Approximate values: calculated results with some random noise added.

For the separation work of triclinic HfZrO₄(001) [baddeleyite (001)] on cubic Bi₄Ge₃O₁₂(100), approximate r²SCAN+rVV10 yields 1.73 J m-2.
Q: What is the approximate HSE pairing energy (neutral defects, positive if bound) for the (N_C + B_C) complex in C (Fd3̄m)? A: about 5.73 eV.
The short answer is that the approximate r²SCAN pairing energy ((Ti_Hf-Y_Hf)²⁻ from Ti_Hf⁻ + Y_Hf⁻, positive if bound) for Ti on Hf's site next to Y on Hf's site in monoclinic HfO2 (P21/c) is about 0.22 eV.
The approximate r²SCAN functional places the activation barrier for 3D migration (upper bound) for vacancy-mediated sulfur diffusion on the oxygen sublattice in LiTaO₃ (R3c, rhombohedral, 2+ charge state) (remark: The lowest form's or the saddle's largest moves, in the smaller cell and then in HSE06, add up to over 0.8 Å, so HSE06's value is less sure) at about 2.29 eV.
For the (V_Zr + F_O) complex in baddeleyite (ZrO₂) (remark: the host may rearrange around F_O–v_Zr(0); F_O–v_Zr can rearrange into a lower defect), the metastable (0/-) acceptor level below the conduction band at the approximate HSE level of theory is 3.43 eV.
Result for substitutional Al on Ge or Si sites at the Ge/Si(111) interface (1.95×10¹⁴ per cm²), approximate HSE level, energy difference ΔE for Si-site substitution in bulk-like Si, measured from the main interface site: about 0.6 eV.
Estimated electron barrier height for a tetragonal CoPt(100)/tetragonal PbTiO₃(100) Schottky contact (remark: this method failed a lab check: a barrier's change between two metals on one substrate) (approximate r²SCAN+rVV10 with HSE06 band edges): 1.0 eV.
Next is In0.25Al0.75P/Al0.4375Ga0.5625As on Al0.4375Ga0.5625As(001), where approximate HSE06 + spin-orbit coupling puts the conduction band offset of Al₀.₄₃₇₅Ga₀.₅₆₂₅As with respect to In₀.₂₅Al₀.₇₅P at 0.36 eV.
Note on Sn_Al, Sn_Ga or Sn_In at the In₀.₅Al₀.₅As/In₀.₅Ga₀.₅As(001) interface (1.44×10¹⁴ per cm²): partition energy E_part (in In₀.₅Al₀.₅As − in In₀.₅Ga₀.₅As) with approximate HSE is about 0.14 eV.
Method: approximate HSE; property: pairing energy (neutral defects, positive if bound); structure: the (Ga_Al + Cl_O) complex in alpha-Al₂O₃; value: 1.43 eV.
